Estimates, from a fitted model

# ML-estimated band gap [electron volts]; ML-estimated melting point [K]; ML-estimated atomic volume [Å³]; ML-estimated thermal conductivity [W/(m K)]
RbTbSe$_{1.95}$S$_{0.05}$: 2.93, 1700, 30.4, 1.8
MnZrSe$_{3}$: 1.12, 1500, 23.4, 1.6
Ce$_{3}$AgGeTe$_{7}$: 0.99, 1400, 30.6, 0.62
Ama2 BaHg0.95Zn0.05GeSe4: 2.44, 1100, 29.5, 0.54
Tb$_{0.9}$Ce$_{0.1}$PS: 1.10, 1800, 20.4, 2.0
CoFe$_{4}$TlO$_{8}$: 1.58, 1500, 11.62, 4.0
NaLa(SiO3)2: 6.94, 1600, 13.16, 2.2
SrCuClF: 3.53, 1100, 18.13, 1.3